Output of a DFT surrogate (not first-principles results).

[ML-r2SCAN] BaMg2Ag2In2 (R-3m): light transmittance τ_v of a 10 nm layer = 35.5 %
[ML-r2SCAN] PdAu3 (P4/mmm): light transmittance τ_v of a 10 nm layer = 31.5 %
[ML-r2SCAN] Ba-Ni-Cu compound Ba2Ni2Cu (F-43m, cubic): light transmittance τ_v of a 10 nm layer = 28.5 %
[ML-r²SCAN+rVV10] Sr6Pu3O2 (strontium plutonium oxide) (I4/mmm, tetragonal): light transmittance τ_v of a 10 nm layer = 44.8 %
[ML-r2SCAN] Ti-Ir-Al compound TiIrAl2 (P4/mmm, tetragonal): light transmittance τ_v of a 10 nm layer = 28.4 %
[ML-r2SCAN] Rh-Ti-Pd compound Rh6TiPd (P4/mmm, tetragonal): light transmittance τ_v of a 10 nm layer = 10.6 %
[ML-r2SCAN] Nb4SeS2 (P3): light transmittance τ_v of a 10 nm layer = 22.8 %
[ML-r2SCAN] Sm2Pd2S (P4/mbm): light transmittance τ_v of a 10 nm layer = 31.0 %